Estimated by a model fitted to DFT

We ran ML-predicted HSE06 on the 1NN complex of the V_O defect with Li at a site normally held by Sc in bixbyite Sc2O3 and found that its binding energy (attraction positive) for Li_Sc(-2) + v_O(0) → Li_Sc–v_O(-2) is 0.1 eV.
We ran ML-predicted HSE06 on the V_In-V_In complex in bixbyite In2O3 (space group Ia-3) and found that its binding energy (positive if they attract) (v_In(+1) + v_In(+1) → v_In–v_In(+2)) is 1.19 eV.
When a vacant Ge site next to interstitial Li in rutile GeO2 (space group P42/mnm) is calculated with ML-predicted HSE06, the binding energy (positive if they attract) (Fermi level at the valence band's top) is 1.51 eV.
When one La atom in place of a host Hf atom directly beside one P atom in place of a host Hf atom in monoclinic HfO2 (space group P21/c) is calculated with ML-HSE06, the binding energy (positive if they attract) (La_Hf(+1) + P_Hf(+1) → La_Hf–P_Hf(+2)) is 0.94 eV.
When Cd on Zn's site next to Sr on Zn's site in zincite (ZnO) is calculated with ML-predicted HSE06, the complex binding energy, Cd_Zn(+1) + Sr_Zn(0) → Cd_Zn–Sr_Zn(+1) is 0.03 eV.
We ran surrogate HSE06 on Ga substituting for Zr next to Zn substituting for Hf in Hf0.5Zr0.5O2 in hafnia's polar orthorhombic form, with Hf and Zr in alternate (001) planes and found that its energy gain upon Ga_Zr(0) + Zn_Hf(+1) → Ga_Zr–Zn_Hf(+1) is 0.94 eV.
When the nearest-neighbour pair of a single Al atom replacing Si and one In atom in place of a host Si atom in 4H-SiC is calculated with ML-estimated HSE06, the charge-conserving binding energy for Al_Si(0) + In_Si(0) → Al_Si–In_Si(0) is 0.32 eV.
When S on Si's site next to interstitial K in diamond cubic Si is calculated with ML-estimated HSE06, the binding energy when E_F lies at the conduction band's bottom is 0.8 eV.
We ran ML-predicted HSE06 on a complex of a Cd atom occupying a Ce site and a Ga atom occupying an O site in fluorite CeO2 and found that its energy released by the reaction Cd_Ce(-2) + Ga_O(-1) → Cd_Ce–Ga_O(-3) is 0.72 eV.
We ran estimated HSE06 on an extra, interstitial H atom paired with a Li interstitial in zinc-blende SiGe (space group F-43m) (an ordered alloy) and found that its charge-conserving binding energy for H_i(-1) + Li_i(+1) → H_i–Li_i(0) is 0.79 eV.
We ran estimated HSE06 on Ga on the Ge sublattice and Zn occupying one Ge site side by side in diamond-cubic Ge and found that its binding energy for all-neutral constituents is -0.11 eV.
When a complex of Cd on the In sublattice and one Li atom in place of a host In atom at nearest-neighbour separation in zinc-blende InP is calculated with ML-estimated HSE06, the defect-pair binding energy for Cd_In(-1) + Li_In(-1) → Cd_In–Li_In(-2) is -0.1 eV.